monoclinic Ga4SiO8 (space group C2/m), H_i center, at the chemical potential limit most favorable to the defect; ML-r2SCAN with HSE06 band edges (remark: further charges may be stable); ΔHf (EF = E_VBM + Eg/2): 0.27 eV